Properties predicted by machine learning for real and hypothetical materials (not first-principles results)

1. Ba2CaMgMo4O16 in Cmmm: ML-HSE06 electronic part of the relative permittivity (εel) 3.40
2. cubic AlP (110)/orthorhombic LiC (011) stack: ML-r2SCAN+rVV10 with HSE06 band edges valence band step from LiC to AlP 2.26 eV
3. Th5Ge4As in I4/m: ML-r2SCAN+rVV10 estimated Eg 0.00 eV
4. tetragonal Sr₂LaNb₂O₇ (strontium lanthanum niobium oxide) in No. 107: ML-r2SCAN+U ΔHf -3.18 eV/atom
5. orthorhombic NaAl₂₃O₃₄ (sodium aluminum oxide) in No. 38: ML-HSE06 total (electronic + ionic) dielectric constant 9.8
6. cubic Sr₄ZnRu₃O₁₂ (strontium zinc ruthenium oxide) in No. 229, (210) slab: ML-r2SCAN γ_surf 1.25 J m⁻²
7. orthorhombic Ca₂Cu₂Al intermetallic in No. 71, (001) slab: ML-r2SCAN workfunction 2.13 eV
8. orthorhombic Y₃Sc₄Rh₈Au₂ intermetallic in No. 63: ML-r2SCAN mean linear CTE at 300 K 10.4 ×10⁻⁶ K⁻¹
9. Mo host with Nb solute at T = 600 K: ML-r2SCAN ΔG_seg at grain boundaries -0.13 eV
10. SnS in Pnma, F on S's site: ML-HSE06 (remark: further charges may be stable) (0/+1) defect level above the top of the valence band 1.16 eV
11. body-centered cubic ruthenium metal, dilute Mn impurity: ML-r2SCAN dissolution energy from the elemental solute -0.25 eV
12. tetragonal Fe₅V₃ intermetallic in No. 140, (102) slab: ML-RPBE adsorption energy of atomic chlorine at the GGA-RPBE level -1.94 eV
13. amorphous Ti60Al22Y18 oxide: ML-r2SCAN+rVV10 (remark: a learned potential made the glass) formation energy -3.42 eV/atom
14. Gd3Si5 on GaAs(110): ML-r2SCAN with HSE06 band edges (remark: this method failed a lab check; 4f levels left out) n-type Schottky barrier 0.52 eV
15. non-crystalline 81.8Ga₂O₃·18.2MgO: ML-r2SCAN with HSE06's shift (remark: a learned potential made the glass; this method failed a lab check) estimated E_Tauc 3.37 eV
16. AgMg (110)/BaO (110) interface: ML-r2SCAN+rVV10 (remark: this method failed a lab check) interface separation energy 1.13 J m⁻²
17. non-crystalline C₅₉H₄₁ (at.%, 2.618 g/cm3): ML-r2SCAN+rVV10 (remark: a learned potential made the glass) modulus of elasticity in tension 477 GPa
18. MnRh2O6 in P42/mnm: ML-r2SCAN+U estimated Eg 0.00 eV
19. monoclinic NiZr₂O₅ (nickel zirconium oxide) in No. 15: ML-r2SCAN, with HSE06's ε∞ total (electronic + ionic) dielectric constant 18.8
20. monoclinic Al₂Te₂F₃ in No. 15: ML-r2SCAN (remark: without LO-TO splitting) ω_max(Γ) 652 cm⁻¹
21. single-layer BiOCl on a VTe₂ electrode: ML-r2SCAN+rVV10 Wad (unrelaxed) 0.22 J m⁻²
22. junction between Ga₀.₈₁₂₅In₀.₁₈₇₅As and Ga₀.₅₆₂₅Al₀.₄₃₇₅As (substrate: GaAs(001)): ML-HSE06+SOC (remark: this method failed a lab check) conduction band step from In₀.₁₈₇₅Ga₀.₈₁₂₅As to Al₀.₄₃₇₅Ga₀.₅₆₂₅As 0.56 eV
23. monoclinic BaPt₂Ga₂ intermetallic in No. 14: ML-r2SCAN estimated Eg 0.00 eV
24. Y2Si2O7 in P21/c, Mg on Y's site: ML-HSE06 (remark: further charges may be stable) (−1/0) defect level above the top of the valence band 0.87 eV
25. rhombohedral Ga₄MgTe₂As₆S₂ in No. 160: ML-r2SCAN, quasi-harmonic to first order mean linear thermal expansion coefficient at 300 K from r2SCAN 7.2 ×10⁻⁶ K⁻¹
26. monoclinic Sr₆Lu₂Al₄O₁₅ (strontium lutetium aluminum oxide) in No. 5: ML-r2SCAN+U average electron effective mass 0.43 m₀
27. non-crystalline Bi₄₈Te₄₀Se₁₂: ML-r2SCAN+rVV10 (remark: a learned potential made the glass) modulus of elasticity in tension 24.0 GPa
28. TaN (10-10) [P-62m] contact to monoclinic Ta₂O₅ (100): ML-r2SCAN+rVV10 with HSE06 band edges (remark: this method failed a lab check) n-type Schottky barrier 0.71 eV
29. orthorhombic SrPtIn₂O₆ in No. 43, calculated at 300 K: ML-r2SCAN lattice contribution to thermal conductivity in the isotopically pure limit 5.8 W/m·K
30. non-crystalline Si₈Te₈₄S₈: an ML model of a learned potential volumetric mass density 5.28 g/cm^3
31. orthorhombic Y₆ZnGa₂ intermetallic in No. 71: ML-r2SCAN intrinsic resistivity at 300 K 206 micro-ohm cm
32. orthorhombic NaSm₂CuS₄ (sodium samarium copper sulfide) in No. 63, calculated at 300 K: ML-r2SCAN lattice contribution to thermal conductivity in the isotopically pure limit 2.04 W/m·K